Estimates, from a fitted model

Table. ML-estimated Debye characteristic temperature [K].
Ru7Lu3 | 260
AlGeAs | 370
GeMo2C | 430
Au2S3 (auric sulfide) | 160
DyFe2Si0.02Ge1.98 | 340
Zn6Hg2Ge3Se14 | 220
Re7V3 | 340
Mn6CW6 | 370
NaRuSb | 240
hexagonal SeGaGe (No. 194) | 230
YLi2B2N | 700
Ca3Co2Sn1.97Si0.03 | 270
LiAl0.06Zn0.94 | 340
EuOs3Si2 | 300
Ca3Ti2O7 | 610
Nb0.12Ta0.88 | 250
Mn2SiW | 460
KDyH2O4 | 330
AgS2 | 240
Zn2PbS4 | 230
MgCu1.25Sb0.98N0.02 | 270
CoAl2Rh | 530
YbCd2P2 | 260
Pd4InP10 | 380